Machine-learning estimates, not calculations

{"formula": "tetragonal Si3Ge (112) [diamond structure (110)] with a tetragonal Pt3Ge (112) overlayer", "xc": "ML-predicted r2SCAN+rVV10", "remark": "this method failed a lab check: work of separation", "ideal work of separation (W_sep) [J m⁻²]": 3.41}
{"formula": "Pm-3m MgAu(110) on I41/amd YSi2(103)", "xc": "ML-predicted r2SCAN+rVV10", "ideal work of separation (W_sep) [J m⁻²]": 1.57}
{"formula": "cubic Cs (100) with a cubic YbHg (111) overlayer", "xc": "ML-predicted r2SCAN+rVV10", "ideal work of separation (W_sep) [J m⁻²]": 0.82}
{"formula": "trigonal Ba5Ta4O15 (0001) with a cubic Mo3Ge (100) overlayer", "xc": "ML-predicted r2SCAN+rVV10", "remark": "this method failed a lab check: work of separation", "ideal work of separation (W_sep) [J m⁻²]": 1.14}
{"formula": "orthorhombic Si2N2O (100) with a hexagonal MoSe2 (0001) overlayer", "xc": "ML-predicted r2SCAN+rVV10", "ideal work of separation (W_sep) [J m⁻²]": 0.39}
{"formula": "orthorhombic Ag2O3 (110) with a rhombohedral Bi2Te2Se (0001) overlayer", "xc": "ML-predicted r2SCAN+rVV10", "ideal work of separation (W_sep) [J m⁻²]": 1.14}
{"formula": "cubic NdCd (111) with a cubic MgAg (111) overlayer", "xc": "ML-predicted r2SCAN+rVV10", "ideal work of separation (W_sep) [J m⁻²]": 1.93}
{"formula": "Fm-3m DyH2(111) on Pm-3m HoMg(110)", "xc": "ML-predicted r2SCAN+rVV10", "ideal work of separation (W_sep) [J m⁻²]": 1.45}
{"formula": "I4/mcm W5Si3(110) on Pm-3m ThTe(110)", "xc": "ML-predicted r2SCAN+rVV10", "ideal work of separation (W_sep) [J m⁻²]": 2.51}
{"formula": "orthorhombic Ag5SbS4 (010) with a tetragonal Mo3B2 (110) overlayer", "xc": "ML-predicted r2SCAN+rVV10", "remark": "this method failed a lab check: work of separation", "ideal work of separation (W_sep) [J m⁻²]": 3.17}
{"formula": "monoclinic HfS3 (001) with a cubic TbZn (110) overlayer", "xc": "ML-predicted r2SCAN+rVV10", "remark": "this method failed a lab check: work of separation", "ideal work of separation (W_sep) [J m⁻²]": 2.18}
{"formula": "P4/mbm Nb3B2(110) on Pm-3m LaZn(110)", "xc": "ML-predicted r2SCAN+rVV10", "ideal work of separation (W_sep) [J m⁻²]": 3.38}
{"formula": "tetragonal W5Si3 (100) with a cubic YZn (100) overlayer", "xc": "ML-predicted r2SCAN+rVV10", "ideal work of separation (W_sep) [J m⁻²]": 3.11}
{"formula": "cubic Na (110) with a tetragonal In (110) overlayer", "xc": "ML-predicted r2SCAN+rVV10", "ideal work of separation (W_sep) [J m⁻²]": 0.97}
{"formula": "Ti-terminated Mn5Si3-structured Ti5Si3 (10−11) covered by Ir (001)", "xc": "ML-predicted r2SCAN+rVV10", "remark": "this method has passed no lab check, and failed one on pairs that react", "separation work [J m⁻²]": 6.02}
{"formula": "tetragonal MgGeP2 (110) with a tetragonal WSi2 (110) overlayer", "xc": "ML-predicted r2SCAN+rVV10", "remark": "this method failed a lab check: work of separation", "ideal work of separation (W_sep) [J m⁻²]": 1.86}
{"formula": "P42/mnm RuO2(110) on Cmmm Nb5B6(010)", "xc": "ML-predicted r2SCAN+rVV10", "ideal work of separation (W_sep) [J m⁻²]": 5.34}
{"formula": "F-43m TiCoSb(110) on C2/m Gd3BiO3(100)", "xc": "ML-predicted r2SCAN+rVV10", "ideal work of separation (W_sep) [J m⁻²]": 2.19}
{"formula": "B-terminated CuAl2-structured Mo2B (001) covered by Ru (0001)", "xc": "ML-predicted r2SCAN+rVV10", "remark": "this method has passed no lab check, and failed one on pairs that react", "separation work [J m⁻²]": 5.05}
{"formula": "Fm-3m ZrN(100) on Pnma IrSi(101)", "xc": "ML-predicted r2SCAN+rVV10", "ideal work of separation (W_sep) [J m⁻²]": 2.53}
{"formula": "cubic Mo3Ge (100) with a cubic FeRh (100) overlayer", "xc": "ML-predicted r2SCAN+rVV10", "ideal work of separation (W_sep) [J m⁻²]": 4.6}
{"formula": "hexagonal Sc5Si3 (10-10) with a hexagonal Cd (0001) overlayer", "xc": "ML-predicted r2SCAN+rVV10", "ideal work of separation (W_sep) [J m⁻²]": 2.11}
{"formula": "rhombohedral KSmS2 (0001) with an orthorhombic ZrSi2 (021) overlayer", "xc": "ML-predicted r2SCAN+rVV10", "remark": "this method failed a lab check: work of separation", "ideal work of separation (W_sep) [J m⁻²]": 0.3}
{"formula": "P21/m TiS3(001) on I4/mmm Ca4As2O(001)", "xc": "ML-predicted r2SCAN+rVV10", "ideal work of separation (W_sep) [J m⁻²]": 0.51}